crystal, functional, remark, zero-frequency dielectric constant
Se58Ge25S17 glass, ML-r²SCAN, a learned potential made the glass, 7.05
"In2O3-Ga2O3-TeO2-Li2O glass (33.3 mol% TeO2, 25 mol% Ga2O3 and 5 mol% Li2O, balance In2O3)", ML-r²SCAN, a learned potential made the glass, 14.7
"GeO2-Al2O3-SiO2 glass (24.2 mol% Al2O3 and 14.9 mol% SiO2, balance GeO2)", ML-r²SCAN, a learned potential made the glass, 6.92
amorphous In43Sn30S22Nb5 oxide, ML-r²SCAN, a learned potential made the glass, 12.9
Ge0.7B0.2Al0.1O0.91N0.63 glass, ML-r²SCAN, a learned potential made the glass, 8.3
amorphous Se79Si21 oxide, ML-r²SCAN, a learned potential made the glass, 8.2
P2O5/B2O3-doped SiO2 glass (12.8 mol% P2O5 and 9.1 mol% B2O3), ML-r²SCAN, a learned potential made the glass, 3.95
"ZnO-Ga2O3-HfO2-MgO glass (26.4 mol% HfO2, 25.3 mol% MgO and 14.9 mol% Ga2O3, balance ZnO)", ML-r²SCAN, a learned potential made the glass, 13.7
amorphous Ca52Si48 oxide, ML-r²SCAN, a learned potential made the glass, 9.0
"La2O3-MgO glass (37.9 mol% La2O3, balance MgO)", ML-r²SCAN, a learned potential made the glass, 20.8
Sb44Se34As22 glass, ML-r²SCAN, a learned potential made the glass, 30.6
Ga54Se31Sb15 glass, ML-r²SCAN, a learned potential made the glass, 18.9
amorphous Ge49Sb6Te45, ML-r²SCAN, a learned potential made the glass, 32.5
amorphous Ge12Se56Te32, ML-r²SCAN, a learned potential made the glass, 16.1
amorphous In96Si4 oxide, ML-r²SCAN, a learned potential made the glass, 15.7
Al0.95Te0.05O0.46N0.71 glass, ML-r²SCAN, a learned potential made the glass, 10.3